All values below are estimates from a machine-learned model of what the named method would give, not calculations or measurements. Some random noise has been added.

With exchange and correlation described by ML-HSE06, the binding energy (separated minus paired, all defects neutral) for one Na atom in place of a host Zn atom in the first coordination shell of interstitial Pt in ZnS is 2.9 eV.
For the pair binding energy for the nearest-neighbour configuration of the Cl_O substitutional defect and one Mo atom in place of a host Be atom in wurtzite BeO (remark: all defects neutral), the ML-HSE06 value is 0.1 eV.
The entry for monolayer MoTe2 with C substituting for Te sitting right next to an extra Mo atom on the monolayer records the ML-HSE06 neutral complex binding energy as 0.6 eV.
Entry for C occupying one O site and P occupying one Hf site side by side in HfO2 (Pca21): ML-HSE06 pairing energy (isolated neutral defects minus neutral pair, positive if bound) = 4.78 eV.
For one Re atom in place of a host Zn atom and Bi occupying one Zn site on neighbouring sites in ZnO (P63mc), the pair binding energy (energy of the isolated neutral defects minus that of the neutral pair) at the ML-HSE06 level of theory is about 0.9 eV.
This section concerns θ-Al2O3 containing the Mg_Al substitutional defect and the Li interstitial as nearest neighbours, whose binding energy (cost of moving the two defects far apart, all species neutral) in ML-HSE06 is 6.3 eV.
